{"compound": "Pt2MgAgO6", "space_group": "Cmmm", "method": "ML-r2SCAN", "remark": "without LO-TO splitting", "maximum zone-center phonon frequency (no LO-TO splitting) [cm⁻¹]": 711}
{"compound": "ZnMgGe", "space_group": "F-43m", "system": "(110)-oriented surface", "method": "ML-r²SCAN+rVV10", "E_surf [J m-2]": 1.0}
{"compound": "Mo(100)/1L α-In2Se3 (octahedral In down) junction", "method": "ML-r²SCAN+rVV10", "W_ad (unrelaxed) [J m-2]": 5.4}
{"compound": "Be2NaAsH2", "space_group": "P21/m", "method": "ML-r2SCAN", "m_e* [m_e]": 0.7}
{"compound": "Nb3Se4/Si(001), with Te segregated at the interface", "method": "ML-r2SCAN", "interfacial energy [J m-2]": 1.0}
{"compound": "Ti5Ta3Ir2B4C4", "space_group": "P63/mmc", "system": "(0001) surface", "method": "ML-r2SCAN", "E_surf [J m-2]": 2.2}
{"compound": "Pt3FeNb", "space_group": "C2/c", "method": "ML-r2SCAN", "resistivity ρ at 300 K [μΩ-cm]": 36}
{"compound": "Mo2NbTaBa4N10", "space_group": "Cmc21", "system": "(100)-oriented surface, from the bulk band edges", "method": "ML-HSE06", "E_vac − E_VBM [eV]": 4.6}
{"compound": "Na4Al3Ge3O12I", "space_group": "P-43n", "method": "ML-r2SCAN", "m_e* [m_e]": 0.4}
{"compound": "Sn2OsZrHf", "space_group": "I4mm", "method": "ML-r2SCAN", "shear modulus of elasticity [GPa]": 53}
{"compound": "CrTeI", "space_group": "Pmna", "system": "vacant I site", "method": "ML-HSE06", "remark": "further charges may be stable", "(+/0) donor level above the valence band [eV]": 0.6}
{"compound": "ZnIrBa2", "space_group": "R3m", "method": "ML-HSE06", "estimated E_g [eV]": 0.0}
{"compound": "ErKS2", "space_group": "R-3m", "method": "ML-r²SCAN and r²SCAN+rVV10", "static dielectric constant": 11}
{"compound": "Cu12CoMg9Th", "space_group": "R-3m", "system": "(Cu_Mg + Mg_Cu) defect complex, charge: 0", "method": "ML-r2SCAN", "energy cost of swapping two nearby atoms [eV]": 0.2}
{"compound": "RhScGa2O6", "space_group": "P21/m", "system": "(100)-oriented surface", "method": "ML-r2SCAN", "E_surf [J m-2]": 0.6}
{"compound": "Sc(0001) in contact with Ta2O5(100) (B-type pentoxide structure)", "method": "ML-r²SCAN+rVV10 with HSE06 band edges", "electron Schottky barrier [eV]": 0.6}
{"compound": "Bi2NiFeHf2", "space_group": "I-42d", "system": "temperature: 300", "method": "ML-r2SCAN", "direction-averaged phonon thermal conductivity of the isotopically pure crystal at room temperature from the Boltzmann transport equation with r2SCAN [W/(m·K)]": 11}
{"compound": "Pd4SbAs3", "space_group": "P-6m2", "system": "(0001)-oriented surface", "method": "ML-PBEsol", "E_surf [J m-2]": 0.8}
{"compound": "amorphous SixB1−xO2 (x = 0.8)/GaN", "method": "ML-r²SCAN with hybrid band edges", "remark": "a learned potential made the glass; this method failed a lab check", "electron tunneling barrier [eV]": 4.2}
{"compound": "Rh8Co15Zn5", "space_group": "R3m", "method": "ML-PBEsol", "resistivity ρ at 300 K [μΩ-cm]": 14}
{"compound": "AlTl6InBi4Te4Se8", "space_group": "P21/c", "method": "ML-HSE06", "estimated E_g [eV]": 1.0}
{"compound": "Cr5As3", "space_group": "I4/mcm", "system": "(321)-oriented surface", "method": "ML-LDA", "work function [eV]": 4.7}
{"compound": "Ca2GaBiSb", "space_group": "P2/m", "method": "ML-r²SCAN+rVV10", "estimated E_g [eV]": 0.0}
{"compound": "SnO16Te24", "space_group": "P-31m", "method": "ML-HSE06", "estimated E_g [eV]": 0.6}
{"compound": "Y4P3", "space_group": "I-43d", "system": "(100)-oriented surface", "method": "ML-r²SCAN+rVV10", "work function [eV]": 3.1}
{"compound": "Au(110)/1L ZrS3 junction", "method": "ML-r²SCAN+rVV10 with HSE06 band edges", "remark": "this method failed a lab check", "electron Schottky barrier [eV]": 0.1}
{"compound": "Zn2Ti3O8", "space_group": "C2/m", "method": "ML-HSE06", "high-frequency dielectric constant": 4.7}
{"compound": "amorphous Ti41In11Te48", "method": "ML-r²SCAN+rVV10", "remark": "a learned potential made the glass", "material density [g/cc]": 5.4}
{"compound": "AlNi4Mg12Ca2LiO20", "space_group": "P-1", "method": "ML-r²SCAN+U+rVV10", "average effective mass of holes [m_e]": 4}
{"compound": "GaTlAl4Th2Sr2O14", "space_group": "C2/m", "method": "ML-r2SCAN", "direction-averaged phonon thermal conductivity of the isotopically pure crystal at room temperature from the Boltzmann transport equation with r2SCAN [W/(m·K)]": 1.9}
{"compound": "Si3As2S3", "space_group": "P21/c", "system": "(010)-oriented surface", "method": "ML-r²SCAN+rVV10", "E_vac − E_VBM [eV]": 5.9}
{"compound": "Ru(10-11)/1L MoSSe (S side down) junction", "method": "ML-r²SCAN+rVV10", "W_ad (unrelaxed) [J m-2]": 1.8}